Machine-learning estimates for possibly hypothetical materials (not simulated directly):

* tetragonal Co4Ni3SbPt6 (P4/m): ML-DFT (r2SCAN) predicted band gap 0.00 eV
* tin zinc phosphorus oxide glass (Sn0.45Zn0.31P0.24O1.81): ML-r2SCAN+rVV10 (remark: a learned potential made the glass) Young's modulus 93 GPa